# Properties predicted by machine learning for possibly hypothetical materials

[ML-r²SCAN+rVV10] amorphous Ga43Si32W19In6 oxide (remark: a learned potential made the glass): material density = 4.3 g/cm3
[ML-r2SCAN] BrAg2Au in P-42m: modulus of rigidity (G) = 11 GPa